Estimates for ideal, clean interfaces

hexagonal BaAl2O4 (0001) covered by tetragonal K2HgO2 (001)
functional: estimated r²SCAN+rVV10
separation work: 0.9 J m⁻²

Fd-3m C(111) on Fm-3m Li2S(111)
functional: estimated r²SCAN+rVV10
separation work: 0.94 J m⁻²

Fd-3m Pd13Te3(100) on Fm-3m MgO(100)
functional: estimated r²SCAN+rVV10
remark: this method failed a lab check: work of separation
separation work: 0.96 J m⁻²

hexagonal Ru7B3 (10-10) covered by cubic ErMg (100)
functional: estimated r²SCAN+rVV10
separation work: 4.46 J m⁻²

R-3m Ti8C5(01-15) on Im-3m Ta(110)
functional: estimated r²SCAN+rVV10
separation work: 3.87 J m⁻²

orthorhombic Ca2SiO4 (100) covered by rhombohedral NaTlO2 (10-14)
functional: estimated r²SCAN+rVV10
separation work: 0.91 J m⁻²

rhombohedral BaSnF6 (11-20) covered by rhombohedral Al2O3 (0001)
functional: estimated r²SCAN+rVV10
separation work: 0.7 J m⁻²

TaN-terminated TaN (11−21) (ε-TaN structure) covered by Al (001)
functional: estimated r²SCAN+rVV10
remark: this method has passed no lab check, and failed one on pairs that react
ideal work of separation (W_sep): 2.49 J m⁻²

cubic MgAu (100) covered by orthorhombic V3B4 (110)
functional: estimated r²SCAN+rVV10
separation work: 2.62 J m⁻²

hexagonal YSi2 (10-11) covered by tetragonal MnPd (101)
functional: estimated r²SCAN+rVV10
separation work: 2.85 J m⁻²

Ti(0001) on Sc2Si2O7(110) (thortveitite structure)
functional: estimated r²SCAN+rVV10
remark: this method failed a lab check: a work of adhesion's change between two substrates
ideal work of separation (W_sep): 1.86 J m⁻²

P63/mmc TaS2(0001) on Cmcm TaB(111)
functional: estimated r²SCAN+rVV10
separation work: 1.87 J m⁻²

tetragonal K2PdCl4 (100) covered by hexagonal WB2 (0001)
functional: estimated r²SCAN+rVV10
remark: this method failed a lab check: work of separation
separation work: 0.26 J m⁻²

cubic CaF2 (111) covered by orthorhombic SrY2O4 (001)
functional: estimated r²SCAN+rVV10
separation work: 0.99 J m⁻²

rhombohedral SnSb2Te4 (0001) covered by tetragonal CaWO4 (112)
functional: estimated r²SCAN+rVV10
separation work: 0.28 J m⁻²

Zr-terminated CaZrO3 (010) (orthorhombic perovskite structure) covered by Ni (111)
functional: estimated r²SCAN+rVV10
remark: this method failed a lab check: a work of adhesion's change between two substrates
ideal work of separation (W_sep): 1.62 J m⁻²